In place of calculations or measurements, all entries below give a machine-learned model's estimate of what the named method would yield. Some random noise has been added.

Note on Zn substituting for Ge and P occupying one Ge site side by side in SiGe: pair binding energy (energy of the isolated neutral defects minus that of the neutral pair) with ML-predicted HSE06 is 1.5 eV.
Going by ML-predicted r2SCAN, the segregation energy per dopant atom for an interface between YH2 (relaxed from COD 9009050) and Si(001) containing one Au atom in an interstitial position (remark: an idealized interface) should be -1.5 eV.
Result for interstitial W at the YSe/Si(001) interface (remark: an idealized interface), ML-predicted r2SCAN level, segregation energy per dopant atom: -0.6 eV.
We report the ML-predicted HSE06 interstitial detachment energy (cost of moving the added interstitial far from the cluster, all species neutral) for the Pt_i defect attached to a vacant site bordered by one Se in substitutional positions in Ge (Fd-3m) as about 3.4 eV.
The ML-predicted HSE06 binding energy (separated minus paired, all defects neutral) for the nearest-neighbour pair of Mg at a site normally held by Zn and one Ti atom in an interstitial position in ZnTe is 1.02 eV.
The binding energy of the added interstitial obtained with ML-predicted HSE06 for the Nb_i defect held at the vacancy-centred C3V cluster in Ge (remark: all defects neutral) is 5.7 eV.
Turning to a substitutional Te atom in the interfacial region of TiIr (relaxed from COD 1523519)/Si(001) (remark: an idealized interface), the ML-predicted r2SCAN segregation energy (negative when the best interface site is more stable than a site inside the semiconductor) amounts to -1.76 eV.
ML-predicted HSE06 | an interstitial F atom and an extra Cr atom between lattice sites in adjacent positions in the Ge (Fd-3m) lattice | association energy (energy released on pairing, with all species neutral) | 0.83 eV
For reference, the ML-predicted HSE06 pair binding energy (neutral charge states, negative if unbound) for a complex of Ti occupying one Ga site and Br on the As sublattice at nearest-neighbour separation in zinc-blende GaAs is about 0.6 eV.
When the vacancy-dopant cluster N2Mg2V in silicon is treated with ML-predicted HSE06, the total complex binding energy (summed formation energies of the neutral constituents minus that of the neutral cluster) is 7.47 eV.
The interface segregation energy that ML-predicted r2SCAN assigns to Ta at an interstitial site at the plane of contact between CuSe2 and Si(001) (remark: an idealized interface) is about -2.62 eV.
For a system consisting of the 1NN complex of Ca on the Mo sublattice with a single N atom replacing S in monolayer MoS2, the ML-predicted HSE06 neutral-pair binding energy (positive when the pair is more stable than its separate neutral parts) is 0.9 eV.
Our ML-predicted r2SCAN+rVV10 estimate of the relaxed separation energy per unit area for Pd(111)/HfO2(111) (baddeleyite structure) with a sheet density of 9.2e14 S atoms per cm² between film and substrate (remark: this method failed a lab check: a work of adhesion's change between two substrates) is 0.4 J/m2.
